Machine-learning estimates:

According to ML-DFT (r2SCAN), the (100) surface of Y2Be2SiO7 in P-421m has an ionisation energy of 6.2 eV.
At the ML-r²SCAN with HSE06 band edges level, the point defect Mg_{Na} in HfNa2Si2O7 in No. 2 (growth conditions giving the lowest defect formation energy) (remark: further charges may be stable) shows a formation energy for E_F in the middle of the band gap of 0.1 eV.
At the ML-DFT (r2SCAN) level, a-SiO2/(Zr,Ra)O_x/a-HfO2 (Zr:Ra = 75:25 in the interlayer) (remark: a learned potential made the glass; this method failed a lab check; the HfO2 is largely crystalline) shows a ΔV_T of -0.49 V.
According to ML-r²SCAN+D3, a-Ge0.45Sb0.12S0.43 (remark: a learned potential made the glass) has a formation energy per atom of -0.1 eV/atom.
According to ML-r²SCAN+rVV10, two-layer TaCo2S3 (remark: this method failed a lab check) has a work of separation W_sep of 0.34 J/m2.
At the ML-r²SCAN+rVV10 level, a (001) slab of BiScSb8O23 in No. 2 shows a surface energy γ of 1.4 J/m2.
According to ML-r²SCAN+rVV10, C9H8AgCl5O3S2 in P21 has a CBM effective mass of 6 m_e.
According to ML-r²SCAN+rVV10, single-layer PtTe2 contacted by Re(10-10) has a work of separation without relaxation of 2.5 J/m2.
According to ML-r²SCANh, LaLi6As3 in No. 13 has an estimated band gap of 1.5 eV.
At the ML-DFT (r2SCAN) level, Fe3MgO8 in No. 225 shows a shear modulus of elasticity of 60 GPa.
At the ML-DFT (r2SCAN) level, the (103) surface of Ge6C2O in Pnnm shows a surface energy γ of 1.0 J/m2.
At the ML-DFT (r2SCAN) level, Bi4Pd6Mg in No. 187 shows a plasma frequency of 3.8 eV.